| formula | space group | theory | result |
|---|---|---|---|
| Ti₃TaO₈ | #160 | ML-r²SCAN+U+rVV10 and HSE06 | high-frequency dielectric constant 5.82 |
| Li₇UZn₂InCuSe₁₀ | #183 | ML-r2SCAN meta-GGA | r2SCAN high-frequency relative permittivity 6.05 |
| AgInAl₂Se₄ | #97 | ML-r2SCAN meta-GGA | r2SCAN high-frequency relative permittivity 8.2 |
| Ca5Sc3Cu3Sn8Te19 | P-3m1 | ML-r2SCAN meta-GGA | r2SCAN high-frequency relative permittivity 15.9 |
| MgAlVO₄ | #13 | ML-r2SCAN meta-GGA | r2SCAN high-frequency relative permittivity 4.07 |
| CaB₁₅S₁₆ | #8 | ML-r2SCAN meta-GGA | r2SCAN high-frequency relative permittivity 5.68 |
| gadolinium orthovanadate | #230 | ML-HSE06 hybrid DFT | high-frequency dielectric constant 3.83 |
| K₄Nd₂Mg₃Si₂S₁₂ | #2 | ML-r²SCAN and r²SCAN+rVV10 | high-frequency dielectric constant 4.22 |
| CsDyS₂ | #166 | ML-HSE06 hybrid DFT | high-frequency dielectric constant 4.51 |
| RbLaO₂ | #15 | ML-HSE06 hybrid DFT | high-frequency dielectric constant 3.33 |
| LiGe₂I₅ | #12 | ML-r2SCAN meta-GGA | r2SCAN high-frequency relative permittivity 7.03 |
| Ho₂As₂O₅S | #2 | ML-r2SCAN meta-GGA | high-frequency dielectric constant 4.57 |
| BaK₂GeTe₃S | #1 | ML-HSE06 hybrid DFT | high-frequency dielectric constant 5.04 |
| Sc₃Bi₂Rh₄I₃O₁₂ | #44 | ML-HSE06 hybrid DFT | high-frequency dielectric constant 6.46 |
| TbSbO₄ | #141 | ML-r2SCAN meta-GGA | r2SCAN high-frequency relative permittivity 3.61 |
| RbYF₄ | #62 | ML-r2SCAN meta-GGA | high-frequency dielectric constant 2.23 |
| LuScCrSbO₇ | #56 | ML-HSE06 hybrid DFT | high-frequency dielectric constant 4.25 |
| SrHfGeO₅ | #15 | ML-HSE06 hybrid DFT | high-frequency dielectric constant 3.34 |
| NiAl₂TiO₆ | #5 | ML-r²SCAN+U and HSE06 | high-frequency dielectric constant 3.96 |
| C₉H₆CoN₈O₂ | #5 | ML-HSE06 hybrid DFT | high-frequency dielectric constant 2.96 |
| radium oxide | #186 | ML-r2SCAN meta-GGA | r2SCAN high-frequency relative permittivity 3.91 |
| Cu2InBS4 | I-4 | ML-r2SCAN meta-GGA | high-frequency dielectric constant 7.78 |
| K₄NaNb₅O₁₅ | #6 | ML-HSE06 hybrid DFT | high-frequency dielectric constant 4.54 |
| Al₃CrInGa₃N₈ | #26 | ML-r2SCAN meta-GGA | r2SCAN high-frequency relative permittivity 6.04 |